* TbMgB5O10 (space group P2_1/c): ML-HSE06 electronic permittivity 2.93
* V2Zn4B2MoO15 (space group Pc): ML-r2SCAN electronic permittivity by r2SCAN 3.78
* aluminum trifluoride (AlF3) (space group Pm-3m): ML-HSE06 electronic permittivity 1.86
* SrAl5Cd6As3S10 (space group Pmn2_1): ML-r2SCAN and r2SCAN+rVV10 electronic permittivity 5.65